Machine-learning estimates (not simulated directly).

When monoclinic Hg₄BaS₅ (P2₁) is calculated with ML-r²SCAN+rVV10 (remark: without LO-TO splitting), the maximum zone-center phonon frequency (no LO-TO splitting) is 352 cm^-1.

When cubic Sc₃NiAl₂N (Fd-3m) is calculated with ML-DFT (r2SCAN) (remark: without LO-TO splitting), the maximum zone-center phonon frequency (no LO-TO splitting) is 508 cm^-1.

We ran ML-r²SCAN+rVV10 on monoclinic Ba₂Sr₂Te₂SeS (C2/c) (remark: without LO-TO splitting) and found that its maximum zone-center phonon frequency (no LO-TO splitting) is 191 cm^-1.

When trigonal KAgTeBr₆ (P312) is calculated with ML-DFT (r2SCAN) (remark: without LO-TO splitting), the maximum zone-center phonon frequency (no LO-TO splitting) is 192 cm^-1.

We ran ML-DFT (r2SCAN) on orthorhombic SnBiO₂Cl (Cmcm) (remark: without LO-TO splitting) and found that its maximum zone-center phonon frequency (no LO-TO splitting) is 551 cm^-1.

When orthorhombic Y₁₂B₆P₁₃Rh₁₅ (Cmmm) is calculated with ML-DFT (r2SCAN) (remark: without LO-TO splitting), the maximum zone-center phonon frequency (no LO-TO splitting) is 707 cm^-1.

When Ba4NdSc2AlS10 (Cmc21) is calculated with ML-r²SCAN+rVV10 (remark: without LO-TO splitting), the maximum zone-center phonon frequency (no LO-TO splitting) is 481 cm^-1.

When orthorhombic K₃Ti₇Co₆Sn₁₀ (Pnma) is calculated with ML-DFT (r2SCAN) (remark: without LO-TO splitting), the maximum zone-center phonon frequency (no LO-TO splitting) is 304 cm^-1.

We ran ML-r²SCAN+U on rhombohedral Ca₃NiPdO₆ (R-3c) (remark: without LO-TO splitting) and found that its maximum zone-center phonon frequency (no LO-TO splitting) is 633 cm^-1.

When orthorhombic ordered Hg₀.₅Cd₀.₅S (Pmn2₁) is calculated with ML-r²SCAN+rVV10 (remark: without LO-TO splitting), the maximum zone-center phonon frequency (no LO-TO splitting) is 300 cm^-1.

We ran ML-DFT (r2SCAN) on trigonal Rb₉Nd₃Al₁₄Sb₆O₃₈ (P-3m1) (remark: without LO-TO splitting) and found that its maximum zone-center phonon frequency (no LO-TO splitting) is 1021 cm^-1.

When CdInGeSb3 (P21) is calculated with ML-r²SCAN+rVV10 (remark: without LO-TO splitting), the maximum zone-center phonon frequency (no LO-TO splitting) is 220 cm^-1.